| Compound | Space group | System | Functional | Percent of lattice heat conduction due to interband phonon tunneling |
|---|---|---|---|---|
| monoclinic Sr$_2$WO$_5$ | #12 | at 300 kelvin | ML-r2SCAN | 17.9 |